Compound; Functional; Remark; Work of separation [J m⁻²]
Ir(111) coating on WO2(100); ML-r²SCAN+rVV10; this method failed a lab check; 2.21